## C6H5I3Se (space group P-1)
ML-r2SCAN+rVV10 results
predicted band gap: 1.60 eV

## Fe6In3Zr6Sb8 (space group Cmc2_1)
ML-r2SCAN results
predicted band gap: 0.00 eV

## Mg2Rh (space group Cmcm)
ML-r2SCAN results
predicted band gap: 0.00 eV

## Ag2Eu (space group Imma)
ML-r2SCAN+rVV10 results
predicted band gap: 0.00 eV